Surrogate-model predictions

R-3c Al2O3(0001) on Fm-3m YN(100)
functional: ML-predicted r2SCAN+rVV10
separation work: 1.9 J/m²

CoO-terminated PtCoO<sub>2</sub>(01−11)–platinum(001) interface
functional: ML-predicted r2SCAN+rVV10
remark: this method has passed no lab check, and failed one on pairs that react
ideal work of separation (W<sub>sep</sub>): 2.87 J/m²

AuSn(10-11) [P6<sub>3</sub>/mmc] grown on nickel fluoride (100) [P4<sub>2</sub>/mnm]
functional: ML-predicted r2SCAN+rVV10
remark: this method failed a lab check: work of separation
separation work: 0.52 J/m²

TaMoN(001) [P4/nmm] grown on Nb<sub>3</sub>B<sub>2</sub>(110) [P4/mbm]
functional: ML-predicted r2SCAN+rVV10
separation work: 3.18 J/m²

LaRh(010) [Cmcm] grown on boron phosphide (100) [F-43m]
functional: ML-predicted r2SCAN+rVV10
remark: this method failed a lab check: work of separation
separation work: 2.74 J/m²

nickel monoboride (010) [Cmcm] grown on TbHg(110) [Pm-3m]
functional: ML-predicted r2SCAN+rVV10
separation work: 2.81 J/m²

P213 RhSi(110) on Cmcm BaPd(010)
functional: ML-predicted r2SCAN+rVV10
separation work: 1.9 J/m²

niobium nitride (100) [Fm-3m] grown on lead chlorofluoride (001) [P4/nmm]
functional: ML-predicted r2SCAN+rVV10
remark: this method failed a lab check: work of separation
separation work: 0.57 J/m²